Crystal & Theory & Remark & Young's modulus of elasticity [GPa] \\
\hline
a-Si$_{23.4}$Al$_{6.5}$Sr$_{3.2}$B$_{2.9}$O$_{64}$ & ML-r2SCAN+rVV10 & a learned potential made the glass & 64 \\
glassy Ti–Sr–Ta–O (22.7 at.% Ti, 8.5 at.% Sr, 4.3 at.% Ta and 64.5 at.% O) & ML-r2SCAN+rVV10 & a learned potential made the glass & 94 \\
amorphous Ga60Ba40 oxide & ML-r2SCAN+rVV10 & a learned potential made the glass & 59 \\
amorphous Al52La33Hf15 oxide & ML-r2SCAN+rVV10 & a learned potential made the glass & 108 \\
a-BN:H (58 at.% B, 28 at.% N and 14 at.% H, 1.816 g/cm3) & ML-r2SCAN+rVV10 & a learned potential made the glass & 136 \\
amorphous iron-nickel-titanium-silicon alloy (49 at.% Fe, 26 at.% Ni, 13 at.% Ti and 12 at.% Si) & ML-DFT (r2SCAN) & a learned potential made the glass; the modulus is about 15% above a fully relaxed glass's & 140 \\
a-Si$_{22.4}$Al$_{19}$O$_{29.3}$N$_{29.3}$ & ML-r2SCAN+rVV10 & a learned potential made the glass & 182 \\
amorphous Zn43Se47Te10 & ML-r2SCAN+rVV10 & a learned potential made the glass & 36.2 \\
a-Si$_{21}$Hf$_{12.3}$O$_{66.7}$ & ML-r2SCAN+rVV10 & a learned potential made the glass & 78 \\
amorphous tungsten-indium-selenium (23 at.% W, 22 at.% In and 55 at.% Se) & ML-r2SCAN+rVV10 & a learned potential made the glass & 37.1 \\
amorphous tin-aluminum-antimony-sulfur (54 at.% Sn, 16 at.% Al, 8 at.% Sb and 22 at.% S) & ML-r2SCAN+rVV10 & a learned potential made the glass & 46.8 \\
amorphous silicon-antimony-tellurium (13 at.% Si, 62 at.% Sb and 25 at.% Te) & ML-r2SCAN+rVV10 & a learned potential made the glass & 28.5 \\
amorphous Si34Fe34Al32 oxide & ML-r2SCAN+rVV10 & a learned potential made the glass & 88 \\
amorphous nickel-zirconium-boron-phosphorus alloy (61 at.% Ni, 8 at.% Zr, 6 at.% B and 25 at.% P) & ML-DFT (r2SCAN) & a learned potential made the glass; the modulus is about 15% above a fully relaxed glass's & 133 \\
amorphous nickel-hafnium-titanium alloy (62 at.% Ni, 27 at.% Hf and 11 at.% Ti) & ML-DFT (r2SCAN) & a learned potential made the glass; the modulus is about 15% above a fully relaxed glass's & 112 \\
amorphous B41H44Te15 at 1.882 g/cm³ & ML-r2SCAN+rVV10 & a learned potential made the glass & 69 \\